Surrogate-model predictions

Crystal & Space group & System & Method & Remark & Result \\
\hline
β-Ga2O3 & - & nearest-neighbor pair of Sr at a Ga site and As at a Ga site & surrogate HSE06 & - & energy gain upon As_Ga(+2) + Sr_Ga(0) → As_Ga–Sr_Ga(+2) 0.53 eV \\
β-Si3N4 & - & Lu_Si-Sn_Si complex & surrogate HSE06 & - & Fermi-level-dependent binding energy at the valence band's top 0.18 eV \\
ZnO & P63mc & interstitial C diffusion, wurtzite, charge 0 & estimated r2SCAN & - & rate-limiting migration barrier 1.38 eV \\
zircon (ZrSiO4) & - & Re substituting for Zr paired with Zn at a Zr site & estimated HSE06 & shallow levels aren't counted & +1/0 thermodynamic level below the CBM 3.83 eV \\
θ-Al2O3 & C2/m & one La atom in place of a host Al atom in the first coordination shell of the S_O substitutional defect & estimated HSE06 & - & binding energy of the pair in charge state +3 1.06 eV \\
HfZrO4 & Pc & O atom at an interstitial site beside Be substituting for Hf, an ordered alloy & ML-estimated HSE06 & - & association energy for Be_Hf(-2) + O_i(0) → Be_Hf–O_i(-2) 0.91 eV \\
zinc-blende BAs & - & interstitially diffusing H, q = -1 & estimated r2SCAN & - & hopping barrier for long-range diffusion 1.08 eV \\
HfO2 & Pca21 & nearest-neighbour pair of the Sc-on-Hf substitution and one Ta atom in place of a host Hf atom & ML-HSE06 & shallow levels aren't counted & -4/-5 level, VBM-referenced 5.68 eV \\
bulk hexagonal BN & - & Y on B's site next to interstitial Be & estimated HSE06 & - & binding energy (positive if they attract) (between neutral defects) 1.37 eV \\
wurtzite GaN & P63mc & complex of Mn on the Ga sublattice and Hf on the Ga sublattice at nearest-neighbour separation & ML-predicted HSE06 & - & binding energy for Hf_Ga(+1) + Mn_Ga(0) → Hf_Ga–Mn_Ga(+1) 0.22 eV \\
zinc-blende GaSb & F-43m & nearest-neighbor pair of a Li atom at an interstitial site and substitutional Cu on the Ga sublattice & ML-HSE06 & shallow levels aren't counted & transition level above valence band (0/-1) 0 eV \\
In2O3 & Ia-3 & interstitial Te diffusion, bixbyite, charge +4 & ML-predicted r2SCAN & - & long-range migration barrier 1.75 eV \\
2H-WSe2 & P63/mmc & C on W's site next to interstitial Li & ML-estimated HSE06 & shallow levels aren't counted & energy of the +1/0 transition above the valence band top 0.13 eV \\
silicon & - & nearest-neighbor pair of a Na interstitial and substitutional Se on the Si sublattice & ML-HSE06 & - & energy lowering upon pairing, Se_Si(0) + Na_i(+1) + e⁻ → Se_Si–Na_i(0) 0.57 eV \\
TaC & Fm-3m & Ga on Ta moving with a neighbouring V_Ta, rock-salt & surrogate r2SCAN & - & hopping barrier for long-range diffusion 4.5 eV \\
4H-SiC & - & Zn atom occupying a C site next to a C_i interstitial & estimated HSE06 & shallow levels aren't counted & (+3/+2) level measured from the valence band maximum 0.19 eV \\
rutile TiO2 & - & N at an O site beside Ga in place of one Ti atom & ML-estimated HSE06 & - & binding energy of the pair in charge state +4 0.82 eV \\
GaP & - & interstitial As atoms carrying total charge +2, zinc-blende & ML-estimated HSE06 & - & rate-limiting migration barrier 0.95 eV \\
tetragonal rutile SnO2 & - & complex of the Al-on-Sn substitution and Be at a site normally held by Sn at nearest-neighbour separation & ML-HSE06 & shallow levels aren't counted & ε(+2/+1) referenced to the valence band edge 0 eV \\
zinc-blende InP & - & +2 state of Nb atom at an interstitial site & surrogate r2SCAN & - & rate-limiting migration barrier 1.61 eV \\
monoclinic ZrO2 & - & nearest-neighbour pair of Te at a site normally held by O and substitutional Hf on the Zr site & ML-estimated HSE06 & shallow levels aren't counted & transition level above valence band (0/-1) 5.04 eV \\
Mo & Im-3m & Li migration by the vacancy mechanism, bcc, on Mo's site, paired with a vacancy of Mo & ML-estimated r2SCAN & - & migration energy 1.3 eV \\
zinc-blende AlAs & - & Nb on Al's site next to interstitial C & estimated HSE06 & shallow levels aren't counted & transition level above valence band (0/-1) 1.59 eV \\
rock-salt MgO & - & Ti_Mg-Cr_i pair & estimated HSE06 & shallow levels aren't counted & +5/+4 level, VBM-referenced 1.09 eV \\